ML estimates for possibly hypothetical materials.

[ML-r²SCAN] Mo3W on amorphous Al2O3 with 2 O/nm² between them (remark: a learned potential made the glass; this method failed a lab check): effective workfunction Φ_eff = 4.18 eV